Surrogate-model predictions

{"formula": "elemental silicon (Si)", "case": "C_Si-F_Si", "xc": "surrogate HSE06", "remark": "shallow levels aren't counted", "transition level above valence band (+2/+1) [eV]": 0.23}
{"formula": "HfO2", "sg": "Pca21", "case": "interstitial K next to interstitial O", "xc": "surrogate HSE06", "remark": "shallow levels aren't counted", "transition level above valence band (+2/+1) [eV]": 0.59}
{"formula": "2H-moly disulfide", "sg": "P63/mmc", "case": "B_Mo-Sc_Mo", "xc": "ML-HSE06", "remark": "shallow levels aren't counted", "transition level above valence band (-2/-3) [eV]": 1.15}
{"formula": "zinc-blende GaP", "sg": "F-43m", "case": "Y on Ga's site next to a vacancy of P", "xc": "estimated HSE06", "remark": "shallow levels aren't counted", "transition level above valence band (+1/-1) [eV]": 1.1}
{"formula": "gallium monoarsenide (GaAs)", "case": "Ga-site W next to interstitial vanadium", "xc": "ML-HSE06", "remark": "shallow levels aren't counted", "transition level above valence band (+1/0) [eV]": 0.83}
{"formula": "MgO", "sg": "Fm-3m", "case": "Ge on Mg's site next to P on Mg's site", "xc": "ML-predicted HSE06", "remark": "shallow levels aren't counted", "transition level above valence band (+1/0) [eV]": 4.96}
{"formula": "4H-carborundum", "case": "F_C-Cl_i", "xc": "ML-predicted HSE06", "remark": "shallow levels aren't counted", "transition level above valence band (0/-1) [eV]": 2.97}
{"formula": "aluminium arsenide (AlAs)", "case": "V_Al-F_i", "xc": "ML-HSE06", "remark": "shallow levels aren't counted", "transition level above valence band (-2/-3) [eV]": 1.9}
{"formula": "anatase TiO2", "sg": "I41/amd", "case": "Al on Ti's site next to Cu on Ti's site", "xc": "surrogate HSE06", "remark": "shallow levels aren't counted", "transition level above valence band (0/-1) [eV]": 1.06}
{"formula": "α-quartz silicon(IV) oxide", "sg": "P3221", "case": "P_Si-H_i", "xc": "ML-predicted HSE06", "remark": "shallow levels aren't counted", "transition level above valence band (+2/0) [eV]": 3.31}
{"formula": "zinc-blende GaSb", "sg": "F-43m", "case": "Na on Ga's site next to Zn on Ga's site", "xc": "estimated HSE06", "remark": "shallow levels aren't counted", "transition level above valence band (-2/-3) [eV]": 0.43}
{"formula": "β-Si3N4", "sg": "P63/m", "case": "Hf on Si's site next to La on Si's site", "xc": "ML-predicted HSE06", "remark": "shallow levels aren't counted", "transition level above valence band (-1/-2) [eV]": 5.02}
{"formula": "fluorite calcium difluoride", "case": "C_F-Y_Ca", "xc": "ML-HSE06", "remark": "shallow levels aren't counted", "transition level above valence band (+2/+1) [eV]": 4.05}
{"formula": "zinc monoxide (ZnO)", "case": "Cu_Zn-Nb_Zn", "xc": "surrogate HSE06", "remark": "shallow levels aren't counted", "transition level above valence band (+2/+1) [eV]": 1.94}
{"formula": "gallium mononitride (GaN)", "case": "Re_Ga-K_i", "xc": "surrogate HSE06", "remark": "shallow levels aren't counted", "transition level above valence band (+1/0) [eV]": 2.44}
{"formula": "m-zirconium(IV) oxide", "case": "I_O-P_O", "xc": "surrogate HSE06", "remark": "shallow levels aren't counted", "transition level above valence band (+4/+2) [eV]": 2.32}